Surrogate-model predictions

We ran ML-estimated HSE06 on the Sb(Ge)-Ga(Ge) associate in alpha-germanium and found that its complex binding energy for (Ga(Ge)–Sb(Ge))⁰ from Ga(Ge)⁻ + Sb(Ge)⁺ (energy cost of separating the pair) is 0.44 eV.
We ran ML-estimated HSE06 on the Ta(Sr)-Si(Sr) associate in tetragonal strontium titanate (No. 140) and found that its complex binding energy for (Si(Sr)–Ta(Sr))²⁺ from Si(Sr)⁰ + Ta(Sr)²⁺ (energy cost of separating the pair) is 0.28 eV.
When Mn on Ga's site next to Na on Ga's site in wurtzite GaN (P63mc) is calculated with ML-HSE06, the complex binding energy for (Mn(Ga)–Na(Ga))⁺ from Mn(Ga)⁺ + Na(Ga)⁰ (energy cost of separating the pair) is 1.35 eV.
We ran estimated HSE06 on the Nᵢ-Sn(In) associate in bixbyite indium oxide and found that its complex binding energy for neutral pair from neutral constituents (energy cost of separating the pair) is 0.95 eV.
We ran ML-predicted HSE06 on the F(As)-Cl(As) associate in cubic boron arsenide and found that its complex binding energy for (Cl(As)–F(As))⁻ from Cl(As)⁰ + F(As)⁻ (energy cost of separating the pair) is 1.57 eV.
We ran ML-HSE06 on the Si(Mo)-Ga(Mo) associate in 2H-molybdenum disulfide and found that its complex binding energy for (Ga(Mo)–Si(Mo))²⁻ from Ga(Mo)⁻ + Si(Mo)⁻ (energy cost of separating the pair) is 0.24 eV.
We ran ML-predicted HSE06 on the S(O)-C(O) associate in magnesium oxide (MgO) (No. 225) and found that its complex binding energy for neutral pair from neutral constituents (energy cost of separating the pair) is 0.89 eV.
When the Ti(W)-Lu(W) associate in tungstenite (tungsten disulfide) (No. 194) is calculated with ML-predicted HSE06, the complex binding energy for (Lu(W)–Ti(W))⁻ from Lu(W)⁻ + Ti(W)⁰ (energy cost of separating the pair) is 0.2 eV.
We ran ML-predicted HSE06 on the Mn(Al)-As(Al) associate in wurtzite aluminum nitride (No. 186) and found that its complex binding energy for (As(Al)–Mn(Al))²⁺ from As(Al)²⁺ + Mn(Al)⁰ (energy cost of separating the pair) is 0.17 eV.
We ran ML-estimated HSE06 on the Niᵢ-Te(As) associate in zinc-blende aluminum arsenide (No. 216) and found that its complex binding energy for E_F at the VBM (energy cost of separating the pair) is -0.64 eV.
When the Na(Hf)-Al(Hf) associate in HZO (HfZrO₄) (No. 7) (an ordered alloy) is calculated with surrogate HSE06, the complex binding energy for neutral pair from neutral constituents (energy cost of separating the pair) is 1.41 eV.
We ran ML-HSE06 on F on O's site next to N on O's site in cubic Sc2O3 (Ia-3) and found that its complex binding energy for (F(O)–N(O))⁵⁺ from F(O)⁺ + N(O)⁴⁺ (energy cost of separating the pair) is -0.92 eV.
When interstitial vanadium neighboring a Hf-on-Ga substitution in CuAu-I ordered InGaAs₂ (an ordered alloy) is calculated with estimated HSE06, the complex binding energy for (Hf(Ga)–vanadiumᵢ)³⁺ from Hf(Ga)⁺ + vanadiumᵢ²⁺ (energy cost of separating the pair) is -0.38 eV.
We ran ML-predicted HSE06 on interstitial vanadium neighboring a Zr-on-Ga substitution in β-gallium oxide and found that its complex binding energy for (Zr(Ga)–vanadiumᵢ)⁴⁺ from Zr(Ga)⁺ + vanadiumᵢ³⁺ (energy cost of separating the pair) is -1.1 eV.
When the As(Y)-Al(Y) associate in cubic yttrium oxide is calculated with estimated HSE06, the complex binding energy for neutral pair from neutral constituents (energy cost of separating the pair) is 0.58 eV.
We ran ML-predicted HSE06 on the Cl(Si)-Cl(C) associate in 4H-silicon carbide (No. 186) and found that its complex binding energy for (Cl(C)–Cl(Si))⁺ from Cl(C)⁺ + Cl(Si)⁰ (energy cost of separating the pair) is 3.71 eV.